| crystal | symmetry | method | remark | result |
|---|---|---|---|---|
| Fm-3m HgF2(111) on Fm-3m CaO(100) | - | ML-r²SCAN+rVV10 with HSE06 band edges | - | valence offset (film less substrate) -1.61 eV |
| amorphous SiO2/HfO2 with an oxide layer of B, at 10.9×10¹⁴ cations/cm² | - | ML-r2SCAN | a learned potential made the glass; this method failed a lab check; the HfO2 is largely crystalline | threshold shift -0.140 V |
| MgSe0.8125Te0.1875/CdS on ZnTe(001) | - | ML-HSE06 with spin–orbit coupling | this method failed a lab check | electron barrier from the first layer into the second -1.19 eV |
| PtTe<sub>7</sub>Se<sub>32</sub> | P2<sub>1</sub>, No. 4 | ML-r2SCAN | - | electronic permittivity by r2SCAN 9.8 |